Approximate values from a learned model for known or invented materials

| compound | theory | mass density [g/cm^3] |
|---|---|---|
| amorphous Sb22Te61S17 | an ML model of a learned potential | 5.54 |
| Te47As26Ga15Se12 glass | an ML model of a learned potential | 5.16 |